Estimates, from a fitted model

For each compound: ML-estimated high-frequency dielectric constant; ML-estimated volume per atom [Å³ per atom]; ML-estimated Debye temperature [K]
KVN2 6.1 15.89 413
Al0.036B0.084Ga0.38In0.5P 9.3 21.9 361
Gd₂CoSeO₆ 4.10 12.93 355
P-3m1 EuZn0.1Cd1.9Sb2 16.9 29.4 182
Sb(BO<sub>2</sub>)<sub>3</sub> 3.00 11.67 381
Mg<sub>3</sub>Bi<sub>2</sub>S<sub>6</sub> 7.7 22.4 267
Cd0.9Zn0.1As2 11.1 25.1 219
Co<sub>4</sub>Sb<sub>12</sub>Os 27.0 21.6 317
antimony pentafluoride (SbF<sub>5</sub>) 2.03 15.06 234
BaRbF<sub>3</sub> 2.03 22.0 245
MnFeF<sub>4</sub> 2.23 12.68 409
CuYSe2 7.3 23.3 235
Mn3Fe2O8 6.0 10.59 519
Na<sub>2</sub>TaAgS<sub>4</sub> 4.02 25.5 166
Sr3In2P4 8.5 26.7 280
LiMnF3 2.04 11.24 466
MgBr<sub>1.4</sub>Cl<sub>0.6</sub> 3.21 25.5 215
HAl2IBr6 3.02 33.1 112
RbI0.95Cl0.05 2.60 48.5 110
Tl3Au4Cl15 4.11 27.9 111
FeGa<sub>2</sub> 26.9 13.72 401
Sr2Mg2La12O22 4.28 15.15 402
C0.95N0.05 6.0 9.03 960
TbMnH<sub>3</sub> 7.6 10.08 426
MnI3 5.6 36.3 127
CoBi<sub>0.4</sub>Sb<sub>1.6</sub>Te<sub>4</sub> 29.8 28.3 166
sodium hexasulfide (NaS<sub>3</sub>) (I4/mcm) 4.27 23.1 240
Be(BiSe2)2 13.3 25.7 171
Cmcm Ta<sub>2</sub>PtS<sub>5</sub> 17.6 19.29 223
F-43m Sc0.0672Zr1.0528Ir0.98Sb0.9 13.9 20.3 287
FeCl 4.08 19.20 215
La<sub>3</sub>Zn<sub>6</sub>P<sub>7</sub> 12.9 20.7 337